Predictions of a model fitted to DFT for known or invented materials

We ran ML-r²SCAN on V2NiPd9 (P4/mmm) and found that its maximum local spin magnetic moment μ_spin within a sphere is 1.64 μB. When UPd4Au (P2/m) is calculated with ML-r²SCAN, the maximum local spin magnetic moment μ_spin within a sphere is 1.92 μB. When ZrMnSb (Pnma) is calculated with ML-r²SCAN, the maximum local spin magnetic moment μ_spin within a sphere is 3.56 μB. We ran ML-r²SCAN+U on Sr3Zr2VO9 (C2/m) and found that its maximum local spin magnetic moment μ_spin within a sphere is 0.78 μB. We ran ML-r²SCAN on V4SiPN2 (I4/mmm) and found that its maximum local spin magnetic moment μ_spin within a sphere is 0.97 μB. We ran ML-r²SCAN on YFeRuIr2 (I-4m2) and found that its maximum local spin magnetic moment μ_spin within a sphere is 3.13 μB. When MnMg4 (C2/c) is calculated with ML-r²SCAN, the maximum local spin magnetic moment μ_spin within a sphere is 3.85 μB. When Na3Cu2Co3C3 (P-62m) is calculated with ML-r²SCAN, the maximum local spin magnetic moment μ_spin within a sphere is 1.14 μB. We ran ML-r²SCAN on ordered CoMo0.5W0.5Rh2 (P-1) and found that its maximum local spin magnetic moment μ_spin within a sphere is 1.80 μB. We ran ML-r²SCAN+U+rVV10 on Cu3(SeO3)2I2 (C2/m) and found that its maximum local spin magnetic moment μ_spin within a sphere is 0.61 μB. When Ti2Ir3Al (Cmmm) is calculated with ML-r²SCAN, the maximum local spin magnetic moment μ_spin within a sphere is 0.50 μB. When Ti2Co2Ag (P4/mbm) is calculated with ML-r²SCAN, the maximum local spin magnetic moment μ_spin within a sphere is 0.97 μB. We ran ML-r²SCAN on Pa2IrPt3Si4 (P-6m2) and found that its maximum local spin magnetic moment μ_spin within a sphere is 0.81 μB. We ran ML-r²SCAN+U on Ni2InNbO6 (R3) and found that its maximum local spin magnetic moment μ_spin within a sphere is 1.68 μB. We ran ML-r²SCAN on FeZnAu2 (C2/m) and found that its maximum local spin magnetic moment μ_spin within a sphere is 3.15 μB. When Ti12Mn15Zn4Rh4Au5 (P4/mmm) is calculated with ML-r²SCAN, the maximum local spin magnetic moment μ_spin within a sphere is 3.66 μB.